The numbers that follow are not calculations or measurements: all are machine-learned estimates of what the specified method would give. Some random noise has been added.

The predicted relaxed work of separation for Cu(001) in contact with TiO2-ended cubic perovskite-type BaTiO3(001) across an interface containing 0.62 ML of O (remark: this method failed a lab check: a work of adhesion's change between two substrates), using estimated r2SCAN+rVV10, is 1.1 J/m².
With estimated r2SCAN+rVV10, the work of separation (relaxed, with the impurity staying on whichever surface gives the lower energy) for an interface holding 0.83 ML of P between RuAl(110) and rhombohedral perovskite-type LaAlO3(10-14) (remark: this method failed a lab check: a work of adhesion's change between two substrates) is 1.0 J/m².
Modelling Cu(001) on N-ended tungsten carbide-type TaN(10-12) with H at a dose of 8.0e14 cm^-2 between them (remark: not checked against measurements) with estimated r2SCAN, one finds that the separation energy per unit area (after relaxation, impurity kept on the side that minimizes the energy) is 1.3 J/m2.
Using estimated r2SCAN+rVV10, we find that the relaxed work of adhesion for Mo(110) bonded to Mo-ended SrMoO3(001) (cubic perovskite structure) with 14.3 atoms/nm² of F in between (remark: this method has passed no lab check, and failed one on pairs that react) is 1.40 J/m².
Entry for Co(0001) in contact with Ta3N5(011) (pseudobrookite structure) across an interface containing 1.1e15 F atoms per square centimetre (remark: this method failed its lab check): estimated r2SCAN+rVV10 work of separation after relaxation = about 1.1 J/m2.
Within the estimated r2SCAN approximation, the relaxed adhesion energy (work per area to split the interface, minimized over which surface keeps the impurity) for the Au(111)/Ga2O3(11-20) (corundum structure) boundary decorated with an amount of N equivalent to 0.91 ML (remark: not checked against measurements) takes the value 0.09 J/m2.
For Sn(100) in contact with antifluorite-type Li2O(111) across an interface containing 5.1 atoms of B per square nanometre (remark: this method failed a lab check: a work of adhesion's change between two substrates), estimated r2SCAN+rVV10 gives the work of adhesion (energy per area to part the interface into relaxed surfaces, leaving the impurity where the energy is lower) as 0.50 J/m2.
Within the estimated r2SCAN+rVV10 approximation, the work of separation after relaxation for Y2O3(110) (bixbyite structure) coated with Cr(110), with Mn at a coverage of 0.58 ML at the boundary (remark: this method failed a lab check: a work of adhesion's change between two substrates) takes the value 2.30 J/m2.
With the estimated r2SCAN+rVV10 functional, the relaxed separation work (lower of the values for leaving the impurity on the film or on the substrate) for TiN(001) on Mo-ended Mo2B(001) (CuAl2 structure) with N impurities at 3.3e14 cm⁻² trapped beneath the film (remark: this method has passed no lab check, and failed one on pairs that react) works out to about 1.3 J/m².
For CuAu(101) deposited over 9.3 atoms/nm² of C on 4H-type SiC(11-20) (remark: this method failed its lab check), the film-substrate work of separation (including relaxation, with the impurity remaining on the surface where it is more stable) expected from estimated r2SCAN+rVV10 is about 1.1 J/m2.
For reference, the estimated r2SCAN relaxed work of separation (cost per unit area of detaching the film, with the impurity on the more favourable face) for the W(110)/N-ended TaN(10-12) (tungsten carbide structure) boundary decorated with 10.5 atoms of F per square nanometre (remark: not checked against measurements) is 0.5 J/m2.
For the interfacial work of separation for a film of Cr(110) on Co2Si-type Ni2Si(100) with O at an areal density of 11.6 nm^-2 at the interface (remark: this method has passed no lab check, and failed one on pairs that react), the estimated r2SCAN+rVV10 value is 1.34 J/m2.
